Estimates for ideal, clean interfaces

Ru(10-11)/PdHg(101) interface by surrogate r²SCAN+rVV10 -> work of separation W_sep 3.3 J m⁻²
V2GaC(0001)/BaCu4S3(010) interface by surrogate r²SCAN+rVV10 (remark: this method failed a lab check: work of separation) -> work of separation W_sep 2.5 J m⁻²
Pa(110)/PtGe(101) interface by surrogate r²SCAN+rVV10 -> work of separation W_sep 3.7 J m⁻²
CaF2(110)/AlGaAs2(100) [zincblende (110)] interface by surrogate r²SCAN+rVV10 -> work of separation W_sep 1.2 J m⁻²